Rough figures, taken from calculations and perturbed at random

With approximate HSE06, we obtain for the complex formed by C incorporated on the O sublattice and N incorporated on the O sublattice in ordered Hf₀.₅Zr₀.₅O₂ (space group Pc) (ordered mixed crystal) (remark: a level of C_O–N_O may be missing) a (+/0) donor level above the valence band of 3.67 eV.
With approximate HSE06, we obtain for the complex formed by a substitutional Sn atom and a substitutional Zn atom in Si an E_bind (> 0 is attractive) for (Sn_Si–Zn_Si)⁻ from Sn_Si⁰ + Zn_Si⁻ of 0.15 eV.
With approximate HSE06, we obtain for the complex formed by Al incorporated on the Si sublattice and Cl incorporated on the C sublattice in 4H-SiC an E_bind (> 0 is attractive) for (Al_Si–Cl_C)⁰ from Al_Si⁻ + Cl_C⁺ of 1.4 eV.